Machine-learning estimates, not calculations

V$_{3}$S (100) [I-42m] deposited on InTe (110) [Fm-3m]
functional: surrogate r2SCAN+rVV10
work of separation: 2.1 J/m^2

Au (001) on top of CaO (110)
functional: surrogate r2SCAN+rVV10
remark: this method failed a lab check: a work of adhesion's change between two substrates
work of separation: 1.31 J/m^2

LaPb$_{3}$ (100) [Pm-3m] deposited on TaB$_{2}$ (10-12) [P6/mmm]
functional: surrogate r2SCAN+rVV10
work of separation: 2.34 J/m^2

Nb$_{2}$GaC (10-10) [P6$_{3}$/mmc] deposited on Te (10-10) [P3$_{1}$21]
functional: surrogate r2SCAN+rVV10
remark: this method failed a lab check: work of separation
work of separation: 1.52 J/m^2

Hf$_{5}$Ge$_{3}$ (10-10) [P6$_{3}$/mcm] deposited on K$_{2}$SnCl$_{6}$ (110) [Fm-3m]
functional: surrogate r2SCAN+rVV10
remark: this method failed a lab check: work of separation
work of separation: 2.02 J/m^2

SiSe$_{2}$ (010) [Ibam] deposited on PtP$_{2}$ (100) [Pa-3]
functional: surrogate r2SCAN+rVV10
work of separation: 0.45 J/m^2

Ta$_{4}$AlC$_{3}$ (0001) [P6$_{3}$/mmc] deposited on LuRh$_{2}$ (100) [Fd-3m]
functional: surrogate r2SCAN+rVV10
work of separation: 4.55 J/m^2

Pm-3n W(111) on R-3m GeSb2Te4(0001)
functional: surrogate r2SCAN+rVV10
remark: this method failed a lab check: work of separation
work of separation: 3.1 J/m^2

Pbam Ti9Se2(100) on Cmc21 Rb2Se3(110)
functional: surrogate r2SCAN+rVV10
remark: this method failed a lab check: work of separation
work of separation: 1.98 J/m^2

In (001) [I4/mmm] deposited on Bi (01-15) [R-3m]
functional: surrogate r2SCAN+rVV10
work of separation: 0.7 J/m^2

W (110) [Im-3m] deposited on Pd (100) [Fm-3m]
functional: surrogate r2SCAN+rVV10
work of separation: 5.29 J/m^2

Ta$_{2}$Se (001) [P4/nmm] deposited on TiSi$_{2}$ (001) [Cmcm]
functional: surrogate r2SCAN+rVV10
work of separation: 0.54 J/m^2

HfB$_{12}$ (100) [Fm-3m] deposited on MoGe$_{2}$ (101) [Pnma]
functional: surrogate r2SCAN+rVV10
work of separation: 2.89 J/m^2

Cu$_{2}$GeTe$_{3}$ (010) [Imm2] deposited on ScF$_{3}$ (100) [Pm-3m]
functional: surrogate r2SCAN+rVV10
remark: this method failed a lab check: work of separation
work of separation: 0.47 J/m^2

LaSn$_{3}$ (111) [Pm-3m] deposited on In (001) [I4/mmm]
functional: surrogate r2SCAN+rVV10
work of separation: 1.09 J/m^2

HgPo (100) [Fm-3m] deposited on SrS (100) [Fm-3m]
functional: surrogate r2SCAN+rVV10
remark: this method failed a lab check: work of separation
work of separation: 0.66 J/m^2

P-3m1 HfSe2(0001) on Fm-3m Cs2GeF6(111)
functional: surrogate r2SCAN+rVV10
work of separation: 0.18 J/m^2

ScNi$_{2}$ (110) [Fd-3m] deposited on PtSn (10-10) [P6$_{3}$/mmc]
functional: surrogate r2SCAN+rVV10
work of separation: 2.95 J/m^2

Pm-3m MgAu(100) on Fm-3m Ag(110)
functional: surrogate r2SCAN+rVV10
work of separation: 2.11 J/m^2

ThP (100) [Fm-3m] deposited on GeO$_{2}$ (100) [P4$_{2}$/mnm]
functional: surrogate r2SCAN+rVV10
remark: this method failed a lab check: work of separation
work of separation: 1.84 J/m^2

C (111) [Fd-3m] deposited on Mg$_{2}$Si (110) [Fm-3m]
functional: surrogate r2SCAN+rVV10
work of separation: 3.6 J/m^2

R-3m RbHoSe2(10-11) on Pmc21 ScAlN2(110) [wurtzite (10-10)]
functional: surrogate r2SCAN+rVV10
work of separation: 0.74 J/m^2

ScRh$_{3}$ (110) [Pm-3m] deposited on La$_{4}$Ti$_{3}$O$_{12}$ (01-12) [R-3]
functional: surrogate r2SCAN+rVV10
remark: this method failed a lab check: work of separation
work of separation: 1.56 J/m^2

Ba$_{2}$CaWO$_{6}$ (110) [I4/m] deposited on BaCu$_{2}$O$_{2}$ (001) [I4$_{1}$/amd]
functional: surrogate r2SCAN+rVV10
work of separation: 2.02 J/m^2

Ta$_{2}$AlC (0001) [P6$_{3}$/mmc] deposited on PrHg (110) [Pm-3m]
functional: surrogate r2SCAN+rVV10
work of separation: 2.92 J/m^2

Sr (10-10) [P6$_{3}$/mmc] deposited on CuGaO$_{2}$ (01-12) [R-3m]
functional: surrogate r2SCAN+rVV10
remark: this method failed a lab check: work of separation
work of separation: 1.66 J/m^2

Fddd TiSi2(010) on F-43m ZnTe(110)
functional: surrogate r2SCAN+rVV10
remark: this method failed a lab check: work of separation
work of separation: 1.03 J/m^2

Li$_{3}$Sb (100) [Fm-3m] deposited on MgTe (10-10) [P6$_{3}$mc]
functional: surrogate r2SCAN+rVV10
work of separation: 0.76 J/m^2

BaTiF$_{6}$ (10-10) [R-3m] deposited on LiC (011) [Immm]
functional: surrogate r2SCAN+rVV10
work of separation: 0.34 J/m^2

P63/m Nb3Se4(10-10) on Pnma ScAlO3(001)
functional: surrogate r2SCAN+rVV10
remark: this method failed a lab check: work of separation
work of separation: 1.37 J/m^2

NbRu (101) [P4/mmm] deposited on NiB (010) [Cmcm]
functional: surrogate r2SCAN+rVV10
work of separation: 4.04 J/m^2

Sr (111) on top of Ti$_{2}$N (101)
functional: surrogate r2SCAN+rVV10
remark: this method has passed no lab check, and failed one on pairs that react
work of separation: 1.48 J/m^2